Students should remember that LaZnTeO has an ML-estimated band gap of 2.07 eV.
In the case of Cu8Rh, the room-temperature ML-estimated Young modulus is 140 gigapascals.
Update: BVO4 (I41/amd) ML-estimated Young's modulus is 304 GPa.
Actually the ML-estimated volume per atom V₀ of SrN2F16C4O is 14.21 Å³.
Sample: K2SmCO3F3. Known ML-estimated volume per atom: 15.02 Å³.
Product: HoAlIn
ML-estimated bulk modulus: 49 GPa
% CeDy6Te2: ML-estimated electrical resistivity = 190 μΩ cm
What's the ML-estimated atomic volume of Sm3TiCu5? It's 19.77 Å³.
The ML-estimated Vickers hardness characteristic of MgHfN2 is 23.4 GPa.
Fe3.7Ge0.3N0.95 has an ML-estimated polycrystalline Young's modulus that is 207 GPa.
Just to confirm, the room-temperature ML-estimated stiffness coefficient C44 of Cr2P5Ga is 47.3 GPa.
"Si0.999W0.001","ML-estimated band gap E_g","1.1 eV"
CaPrAsO (P4/nmm, #129)? ML-estimated lattice parameter c is 15.13 Å.
At room temperature, MnTe2Cl [P21/c] has an ML-estimated highest zone-centre phonon frequency of 230 cm⁻¹.
The ML-estimated shear modulus of Ba0.42Ni4Sb10.54Sn1.46 has a value of 41.7 GPa.
Thanks — so LaNi4As12 (Im-3, #204) has an ML-estimated Debye temperature of 455 kelvins, right?